RbH2AsO3S (Cm) was studied in ML-r2SCAN meta-GGA, where its predicted band gap equals 4.02 eV.
Within ML-r2SCAN+rVV10, HgSbP (C2) is found to have a predicted band gap of 0.00 eV.
Within ML-r2SCAN with HSE06 band edges, RhSi on c-BN(001) (remark: this method failed a lab check) is found to have an electron barrier of 3.16 eV.
Within ML-r2SCAN meta-GGA, IrKS2 (P-3m1) is found to have a predicted band gap of 1.51 eV.
Pt2PdNi3 (112) (P4/mmm) was studied in ML-r2SCAN meta-GGA, where its work function equals 4.90 eV.
Hf10Ni12AgSn (P63/mmc) was studied in ML-HSE06 hybrid DFT, where its predicted band gap equals 0.00 eV.
Within ML-r2SCAN+rVV10, Cd2GeCl6 (P-31m) (at 300 K) is found to have an isotopically pure lattice thermal conductivity of 1.11 W/(m K).
Within ML-r2SCAN meta-GGA, Ti2Tb2O5Se2 (I4/mmm) (remark: without LO-TO splitting) is found to have a top optical phonon of 875 cm-1.
Within ML-r2SCAN+rVV10, a neutral Cd vacancy in BaCdZnAs2 (Cmme) (Cd-rich) is found to have a defect formation energy of 1.16 eV.
CrCaO4 (Cmcm) was studied in ML-HSE06, on the structure from r2SCAN, where its electronic permittivity in HSE06 equals 3.18.
GaAs0.5Sb0.5/AlP on InP(001) was studied in ML-HSE06 + SOC (remark: this method failed a lab check), where its electron barrier from the first layer into the second equals -0.27 eV.
a film of tetragonal pentaniobium trisilicide (100) on orthorhombic arsenic pentoxide (101) was studied in ML-r2SCAN+rVV10 (remark: this method failed a lab check), where its work of separation equals 4.63 J/m².
YCu5 on InAlP2(001) was studied in ML-r2SCAN with HSE06 band edges (remark: this method failed a lab check), where its electron barrier equals 0.82 eV.
the Ca0.5Sr0.5TiO3/Sr0.5Ba0.5TiO3 heterojunction (substrate: NaTaO3(001)) was studied in an ML model of a dielectric-dependent hybrid + SOC (remark: this method failed a lab check), where its hole barrier from the first layer into the second equals -0.17 eV.
Within ML-r2SCAN meta-GGA, a dilute In solute in Ni (Fm-3m) is found to have a heat of solution from its element of 0.38 eV.
K2Cd3AgI3Cl6 (P-1) was studied in ML-HSE06 hybrid DFT, where its predicted band gap equals 3.52 eV.